Rough figures, taken from calculations and perturbed at random

Compound & System & Method & Remark & Result \\
\hline
monoclinic HfO2 & 1NN complex of substitutional Ca on the Hf site with substitutional C on the O site & approximate HSE06 & the host may rearrange around C_O–Ca_Hf(+4); the host may rearrange around C_O(+6); C_O(+6) may not be converged; the host may rearrange around Ca_Hf(0) & binding energy evaluated at the host's own trapped hole's level 1.31 eV \\
monoclinic ZrO2 & Mg-on-Zr substitution with the Nb_Zr substitutional defect as its nearest neighbour & approximate HSE06 & - & stabilization energy of the pair in Mg_Zr(-2) + Nb_Zr(0) → Mg_Zr–Nb_Zr(-2) 0.26 eV \\